AgZnSi<sub>3</sub> (No. 107) by ML-PBEsol+SOC => phonon-limited resistivity at 300 K 14.3 μΩ cm
Ca<sub>2</sub>Pd<sub>2</sub>Zn (No. 15) by ML-PBEsol+SOC => phonon-limited resistivity at 300 K 14.8 μΩ cm
Fe<sub>3</sub>B<sub>4</sub>O (No. 166) by ML-PBEsol => phonon-limited resistivity at 300 K 48 μΩ cm
Mg3Ni4Ga2 (C2/m) by ML-r2SCAN => phonon-limited resistivity at 300 K 11.8 μΩ cm
Ca<sub>6</sub>InSi<sub>6</sub>Te<sub>2</sub> (No. 216) by ML-r2SCAN => phonon-limited resistivity at 300 K 109 μΩ cm
Zn2Pd5Pr (I4/mmm) by ML-r2SCAN => phonon-limited resistivity at 300 K 12.3 μΩ cm
Fe<sub>3</sub>Co<sub>3</sub>As (No. 166) by ML-r2SCAN => phonon-limited resistivity at 300 K 14.6 μΩ cm
Sr<sub>5</sub>Ni<sub>6</sub>C<sub>4</sub> (No. 12) by ML-r2SCAN => phonon-limited resistivity at 300 K 37.4 μΩ cm
Hf<sub>3</sub>GaN (No. 63) by ML-r2SCAN => phonon-limited resistivity at 300 K 30.3 μΩ cm
BiZr<sub>8</sub>Te<sub>15</sub> (No. 8) by ML-r2SCAN => phonon-limited resistivity at 300 K 155 μΩ cm
ZrSn<sub>2</sub> (No. 65) by ML-r2SCAN => phonon-limited resistivity at 300 K 23.6 μΩ cm
Be3Al2Te2Pd4Au4 (P-3m1) by ML-r2SCAN => phonon-limited resistivity at 300 K 22.1 μΩ cm
Ag<sub>2</sub>Zn<sub>4</sub>Al (No. 69) by ML-r2SCAN => phonon-limited resistivity at 300 K 8.6 μΩ cm
Mn7IrPt3Rh21 (P21/m) by ML-PBEsol+SOC => phonon-limited resistivity at 300 K 52 μΩ cm
LaSc2P2S (Immm) by ML-r2SCAN => phonon-limited resistivity at 300 K 18.7 μΩ cm
Ca<sub>5</sub>Sn<sub>2</sub> (No. 66) by ML-r2SCAN => phonon-limited resistivity at 300 K 107 μΩ cm
Cu4SnS4 (Pnma) by ML-r2SCAN => phonon-limited resistivity at 300 K 71 μΩ cm
Ba<sub>2</sub>Pd<sub>6</sub>GaGe (No. 12) by ML-r2SCAN => phonon-limited resistivity at 300 K 34.9 μΩ cm
La<sub>2</sub>Mg<sub>15</sub>Al<sub>2</sub> (No. 166) by ML-r2SCAN => phonon-limited resistivity at 300 K 28.9 μΩ cm
Sc<sub>6</sub>ZrN<sub>7</sub> (No. 12) by ML-r2SCAN => phonon-limited resistivity at 300 K 14.5 μΩ cm
CaY<sub>7</sub>In<sub>32</sub>Pd<sub>6</sub> (No. 36) by ML-r2SCAN => phonon-limited resistivity at 300 K 40.1 μΩ cm
Tl3Sn2Bi4 (Cccm) by ML-r2SCAN => phonon-limited resistivity at 300 K 98 μΩ cm
Zr<sub>4</sub>Cr<sub>4</sub>Si<sub>7</sub> (No. 139) by ML-r2SCAN => phonon-limited resistivity at 300 K 115 μΩ cm
Sr3Sc3Sb2 (I4/mmm) by ML-PBEsol+SOC => phonon-limited resistivity at 300 K 101 μΩ cm
PrLi3Sb2 (P-3m1) by ML-r2SCAN => phonon-limited resistivity at 300 K 58 μΩ cm
Hf<sub>2</sub>FeC<sub>2</sub> (No. 71) by ML-r2SCAN => phonon-limited resistivity at 300 K 24.4 μΩ cm
CaAuZn<sub>2</sub> (No. 63) by ML-r2SCAN => phonon-limited resistivity at 300 K 18.1 μΩ cm
Zr<sub>6</sub>NiBi<sub>2</sub> (No. 189) by ML-r2SCAN => phonon-limited resistivity at 300 K 57 μΩ cm
LaPd<sub>2</sub>In<sub>2</sub> (No. 11) by ML-r2SCAN => phonon-limited resistivity at 300 K 51 μΩ cm
Te14Mo2Pt3Au3 (C2/m) by ML-PBEsol+SOC => phonon-limited resistivity at 300 K 128 μΩ cm
Ba<sub>2</sub>YTcO<sub>6</sub> (No. 225) by ML-PBEsol => phonon-limited resistivity at 300 K 75 μΩ cm
Zr<sub>3</sub>FeN (No. 63) by ML-PBEsol => phonon-limited resistivity at 300 K 94 μΩ cm